Machine-learning estimates for possibly hypothetical materials (not first-principles results).

With ML-HSE06, we obtain for Mo9Ni2Mn6Sc6O52 (#148) (remark: without LO-TO splitting) a highest optical phonon frequency at Γ of 1005 cm-1.
Calculations on GeIrSe (#14) with ML-r2SCAN yield an optical dielectric constant calculated with r2SCAN of 16.8.